Surrogate-model predictions

compound, symmetry, case, functional, result
diamond, -, single N atom replacing C with substitutional O on the C site as its nearest neighbour, surrogate HSE06, pair binding energy (N_C(+1) + O_C(0) → N_C–O_C(+1)) 2.51 eV
wurtzite GaN, -, nearest-neighbour configuration of a single Re atom replacing Ga and the Al-on-Ga substitution, estimated HSE06, binding energy (positive if they attract) (Al_Ga(0) + Re_Ga(+1) → Al_Ga–Re_Ga(+1)) 0.01 eV
baddeleyite (ZrO2), -, single Zr vacancy adjacent to substitutional I on the O site, estimated HSE06, binding energy for all-neutral constituents 6.65 eV
alpha-Al2O3, -, Fe interstitial paired with one Cu atom in place of a host Al atom at nearest-neighbour distance, estimated HSE06, "binding energy, neutral complex from neutral partners 5.6 eV"
α-quartz SiO2, -, "nearest-neighbor pair of an extra, interstitial F atom and Sc in place of one Si atom", ML-estimated HSE06, binding energy evaluated at the valence band's top 0.87 eV
bixbyite Y2O3, -, lanthanum at an yttrium site next to an O_i interstitial, ML-estimated HSE06, binding energy (positive if they attract) (La_Y(0) + O_i(-2) → La_Y–O_i(-2)) 0.15 eV
4H-SiC, P63mc, Cl atom at an interstitial site beside C substituting for Si, ML-HSE06, binding energy (positive if they attract) (Fermi level at the conduction band's bottom) 0.92 eV
silicon, -, La_Si-Ni_i complex, ML-HSE06, binding energy (positive if they attract) (La_Si(+1) + Ni_i(0) → La_Si–Ni_i(+1)) 0.79 eV
HfZrO4, Pc, "nearest-neighbour configuration of F substituting for O and the Fe-on-Hf substitution, an ordered alloy", estimated HSE06, fixed-charge binding energy for F_O(0) + Fe_Hf(-3) → F_O–Fe_Hf(-3) 0.78 eV
beta-Si3N4, -, P on the Si sublattice and one I atom in place of a host N atom side by side, ML-estimated HSE06, binding energy (Fermi level at the valence band's top) -1.19 eV
monoclinic HfO2, -, Mn-on-Hf substitution as a nearest neighbour of K at a site normally held by Hf, surrogate HSE06, binding energy associated with K_Hf(-3) + Mn_Hf(-1) → K_Hf–Mn_Hf(-4) 0.03 eV
cubic BAs, -, vacancy of As next to interstitial Li, estimated HSE06, binding energy for E_F pinned at the conduction band's bottom 1.72 eV
zinc-blende GaAs, -, La_Ga substitution next to a W_Ga substitution, ML-HSE06, binding energy of the complex formed via La_Ga(0) + W_Ga(+2) → La_Ga–W_Ga(+2) 0.11 eV
"hafnon, HfSiO4", -, Be_Hf-F_O complex, ML-estimated HSE06, binding energy (positive if they attract) (Fermi level at the conduction band's bottom) -0.25 eV
rhombohedral perovskite LaAlO3, -, Cl_O-P_O pair, ML-predicted HSE06, binding energy (attraction positive) for Cl_O(+1) + P_O(-1) → Cl_O–P_O(0) 0.4 eV
ZrSiO4, I41/amd, complex of a single Ga atom replacing O and the Mn-on-Zr substitution at nearest-neighbour separation, estimated HSE06, binding energy (positive if they attract) (Ga_O(+5) + Mn_Zr(0) → Ga_O–Mn_Zr(+5)) 1.04 eV
zinc-blende GaSb, -, iodine replacing an antimony atom beside a Fe_Ga substitution, estimated HSE06, pair binding energy for a Fermi level at the valence band's top 0.8 eV
h-BN, P63/mmc, one B atom in place of a host N atom in the first coordination shell of one Re atom in place of a host B atom, ML-predicted HSE06, binding energy associated with B_N(-1) + Re_B(0) → B_N–Re_B(-1) 3.29 eV
wurtzite ZnO, -, nearest-neighbour pair of Cl substituting for O and one Ni atom in an interstitial position, surrogate HSE06, energy gain upon Cl_O(+1) + Ni_i(+1) → Cl_O–Ni_i(+2) -0.59 eV
wurtzite AlN, P63mc, Fe on Al's site next to interstitial Li, estimated HSE06, charge-conserving binding energy for Fe_Al(-1) + Li_i(+1) + e⁻ → Fe_Al–Li_i(-1) 1.16 eV
rutile GeO2, P42/mnm, single Ni atom replacing Ge as a nearest neighbour of Na at a site normally held by Ge, ML-estimated HSE06, binding energy for Na_Ge(-1) + Ni_Ge(0) → Na_Ge–Ni_Ge(-1) 1.14 eV
β-Ga2O3, -, Ni substituting for Ga as a nearest neighbour of interstitial H, estimated HSE06, energy gain upon Ni_Ga(0) + H_i(+1) → Ni_Ga–H_i(+1) 0.23 eV
InGaZnO4, P2/m, "Se_O-Zn_Ga complex, an ordered alloy", ML-predicted HSE06, reaction energy gain for Se_O(+1) + Zn_Ga(-1) → Se_O–Zn_Ga(0) 0.87 eV
bixbyite In2O3, -, O_i defect adjacent to interstitial F, estimated HSE06, binding energy for E_F pinned at mid-gap 0.45 eV
CuAu-type InGaAs2, -, "La_In substitution beside a Ba_In substitution, an ordered alloy", ML-predicted HSE06, binding energy for all-neutral constituents 0.01 eV
zinc-blende ZnS, -, C in place of one Zn atom paired with a H atom at an interstitial site, surrogate HSE06, fixed-charge binding energy for C_Zn(0) + H_i(+1) → C_Zn–H_i(+1) 2.11 eV
rutile SnO2, -, Mg occupying one Sn site next to Cl at a site normally held by O, ML-HSE06, binding energy with pair and constituents neutral 3.53 eV
CaF2, Fm-3m, nearest-neighbour configuration of a single Na atom replacing Ca and Ta on the Ca sublattice, surrogate HSE06, binding energy for Na_Ca(-1) + Ta_Ca(-2) → Na_Ca–Ta_Ca(-3) -0.62 eV
rock-salt MgO, -, nearest-neighbor pair of a Mn_i interstitial and an Al atom occupying a Mg site, ML-estimated HSE06, energy released by the reaction Al_Mg(+1) + Mn_i(+4) → Al_Mg–Mn_i(+5) -1.27 eV